Surrogate-model predictions for possibly hypothetical materials (not simulated directly):

B1 In1 Li2 S4 [I-4, no. 82]; ML-r2SCAN; strongest infrared line's intensity: 1167 km/mol
Cs4Zn3Sb2C2O7 [Cm]; ML-r2SCAN+rVV10 and r2SCAN; strongest infrared line's intensity: 2533 km/mol
lanthanum orthophosphate (LaPO4) [R-3c, no. 167]; ML-r2SCAN; strongest infrared line's intensity: 2079 km/mol
Bi2 Ge2 Po3 Te2 [P-3m1, no. 164]; ML-r2SCAN+rVV10 and r2SCAN; strongest infrared line's intensity: 4785 km/mol